Estimated by a model fitted to DFT

{"formula": "CuMnAs (100) on KCl (110)", "xc": "estimated r²SCAN+rVV10", "remark": "this method failed a lab check: work of separation", "work of separation (WoS) [J m⁻²]": 0.51}
{"formula": "Pd2Si (10-10) on Hf3AlN (021)", "xc": "estimated r²SCAN+rVV10", "work of separation (WoS) [J m⁻²]": 3.99}
{"formula": "Nb6C5 (110) on SrMg2Bi2 (0001)", "xc": "estimated r²SCAN+rVV10", "remark": "this method failed a lab check: work of separation", "work of separation (WoS) [J m⁻²]": 2.02}
{"formula": "C2/m Nb6C5(11-1) on Pmmn CuTe(001)", "xc": "estimated r²SCAN+rVV10", "work of separation (WoS) [J m⁻²]": 1.58}